A fitted model's guesses for materials that may not exist (not first-principles results):

ML-r²SCAN with HSE06 band edges run on HfZr3O8 (P1), Mg_Hf defect (remark: further charges may be stable) finished: transition level above valence band (+1/0) = 0.94 eV
an ML model of a dielectric-dependent hybrid+SOC run on β-Al0.25In0.25Ga1.5O3/β-AlIn0.25Ga0.75O3 heterostructure on β-AlIn0.5Ga0.5O3(001) (remark: this method failed a lab check) finished: hole barrier from the first layer into the second = 0.16 eV
ML-PBEsol run on Sc2OsRu(110) surface (Fm-3m) finished: surface energy = 2.17 J/m2
ML-r2SCAN run on Sr3BO(0001) surface (P-3m1) finished: surface energy = 0.39 J/m2
ML-HSE06+SOC run on SiGe (Ge fraction 0.25)/SiGe (Ge fraction 0.1875) heterostructure on Si0.875Ge0.125(001) (remark: this method failed a lab check) finished: hole barrier from the first layer into the second = 0.07 eV
ML-r2SCAN run on Ga3IO8 (P2) finished: electronic permittivity by r2SCAN = 4.32
ML-r2SCAN run on Mo in Co at 600 K finished: free energy of segregation to grain boundaries = -0.28 eV
ML-HSE06 run on YHfO3 (Pnma) finished: electronic permittivity = 5.34
ML-HSE06 run on VCO3(10-14) surface (R-3c), from the bulk band edges finished: ionization energy = 5.49 eV
ML-r2SCAN run on MgMnCo2(331) surface (Fm-3m) finished: surface energy = 1.77 J/m2
ML-PBEsol run on ZrIrSn(231) surface (Ima2) finished: surface energy = 1.61 J/m2
an ML model of a learned potential run on a-SiO2-Y2O3-Ta2O5 (23 mol% Y2O3 and 12.2 mol% Ta2O5, balance SiO2) finished: density = 4.35 g/cm³